Neural-network predictions (not calculations):

Within ML-HSE, BaNa2SiTe4 (space group I-42m) (remark: without LO-TO splitting) is found to have a highest zone-center phonon frequency of 321 cm-1.
Within ML-r2SCAN+rVV10, Cu2GeTe3 (space group Pm) is found to have a plasma frequency of 2.49 eV.